Estimated by a model fitted to DFT

Pnma NiSi(111) on P4/mbm Mo3B2(100); ML-predicted r2SCAN+rVV10; work of separation W_sep: 5.22 J m-2
Hf2Si(211) on KErS2(0001); ML-predicted r2SCAN+rVV10 (remark: this method failed a lab check: work of separation); work of separation W_sep: 0.35 J m-2
CaNb2O6(100) on NiTiO3(0001); ML-predicted r2SCAN+rVV10; work of separation W_sep: 1.63 J m-2
Bi(0001)/Al-terminated Ti2AlC(0001) interface; ML-predicted r2SCAN+rVV10 (remark: this method has passed no lab check, and failed one on pairs that react); work of separation W_sep: 0.75 J m-2